Estimated by a model fitted to DFT

polar orthorhombic HfO<sub>2</sub> [Pca2<sub>1</sub>, orthorhombic], Al<sub>Hf</sub>–Mn<sub>Hf</sub> pair; ML-HSE06; association energy for n-type limit, E<sub>F</sub> = E<sub>c</sub> (energy cost of separating the pair) -0.17 eV
B4 ZnO, S<sub>O</sub>–Cr<sub>i</sub> pair; surrogate HSE06; association energy for (S<sub>O</sub>-Cr<sub>i</sub>)<sup>2+</sup> formed from S<sub>O</sub><sup>0</sup> + Cr<sub>i</sub><sup>2+</sup> (energy cost of separating the pair) 0.11 eV
wurtzite BeO [P63mc], I on O's site next to interstitial Cr; surrogate HSE06; association energy for (I<sub>O</sub>-Cr<sub>i</sub>)<sup>-</sup> formed from I<sub>O</sub><sup>-</sup> + Cr<sub>i</sub><sup>0</sup> (energy cost of separating the pair) 2.17 eV
MgO [Fm-3m, cubic], Se<sub>O</sub>–Co<sub>i</sub> pair; estimated HSE06; association energy for (Se<sub>O</sub>-Co<sub>i</sub>)<sup>+</sup> formed from Se<sub>O</sub><sup>0</sup> + Co<sub>i</sub><sup>+</sup> (energy cost of separating the pair) 0.25 eV
tungstenite (WS<sub>2</sub>) [P6<sub>3</sub>/mmc, hexagonal], Mo<sub>W</sub>–Cr<sub>i</sub> pair; ML-predicted HSE06; association energy for neutral pair from neutral constituents (energy cost of separating the pair) 0.02 eV
θ-Al<sub>2</sub>O<sub>3</sub> [C2/m, monoclinic], Hf<sub>Al</sub>–Na<sub>i</sub> pair; ML-estimated HSE06; association energy for n-type limit, E<sub>F</sub> = E<sub>c</sub> (energy cost of separating the pair) 0.83 eV
monoclinic ZrO<sub>2</sub> [P2<sub>1</sub>/c, monoclinic], Nb<sub>Zr</sub>–Li<sub>i</sub> pair; ML-predicted HSE06; association energy for neutral pair from neutral constituents (energy cost of separating the pair) 1.11 eV
InGaZnO4 [P2/m], B on Zn's site next to Be on Zn's site, an ordered alloy; estimated HSE06; association energy for (B<sub>Zn</sub>-Be<sub>Zn</sub>)<sup>2+</sup> formed from B<sub>Zn</sub><sup>+</sup> + Be<sub>Zn</sub><sup>+</sup> (energy cost of separating the pair) 0.02 eV
monoclinic Ga<sub>2</sub>O<sub>3</sub>, Cr<sub>i</sub>–H<sub>i</sub> pair; ML-HSE06; association energy for E<sub>F</sub> = E<sub>v</sub> + E<sub>g</sub>/2 (energy cost of separating the pair) -0.52 eV
cubic Y<sub>2</sub>O<sub>3</sub> [Ia-3, cubic], B<sub>Y</sub>–C<sub>O</sub> pair; ML-HSE06; association energy for (B<sub>Y</sub>-C<sub>O</sub>)<sup>6+</sup> formed from B<sub>Y</sub><sup>0</sup> + C<sub>O</sub><sup>6+</sup> (energy cost of separating the pair) 2.78 eV
α-quartz GeO<sub>2</sub>, Sr<sub>Ge</sub>–Li<sub>i</sub> pair; ML-estimated HSE06; association energy for neutral pair from neutral constituents (energy cost of separating the pair) 4.86 eV
2H-AlN, Ba<sub>Al</sub>–Y<sub>Al</sub> pair; ML-estimated HSE06; association energy for (Ba<sub>Al</sub>-Y<sub>Al</sub>)<sup>+</sup> formed from Ba<sub>Al</sub><sup>+</sup> + Y<sub>Al</sub><sup>0</sup> (energy cost of separating the pair) 0.21 eV
rutile SnO<sub>2</sub> [P4<sub>2</sub>/mnm, tetragonal], Mg<sub>Sn</sub>–Si<sub>O</sub> pair; ML-predicted HSE06; association energy for (Mg<sub>Sn</sub>-Si<sub>O</sub>)<sup>4+</sup> formed from Mg<sub>Sn</sub><sup>2-</sup> + Si<sub>O</sub><sup>6+</sup> (energy cost of separating the pair) 5.51 eV
low quartz (SiO<sub>2</sub>), Al<sub>Si</sub>–Ga<sub>O</sub> pair; surrogate HSE06; association energy for (Al<sub>Si</sub>-Ga<sub>O</sub>)<sup>-</sup> formed from Al<sub>Si</sub><sup>-</sup> + Ga<sub>O</sub><sup>0</sup> (energy cost of separating the pair) 0.23 eV
zinc blende GaAs, As<sub>Ga</sub>–Ba<sub>Ga</sub> pair; ML-HSE06; association energy for neutral pair from neutral constituents (energy cost of separating the pair) 1.09 eV
molybdenite (MoS<sub>2</sub>) [P6<sub>3</sub>/mmc, hexagonal], Re<sub>Mo</sub>–Sc<sub>Mo</sub> pair; surrogate HSE06; association energy for (Re<sub>Mo</sub>-Sc<sub>Mo</sub>)<sup>-</sup> formed from Re<sub>Mo</sub><sup>+</sup> + Sc<sub>Mo</sub><sup>2-</sup> (energy cost of separating the pair) 0.93 eV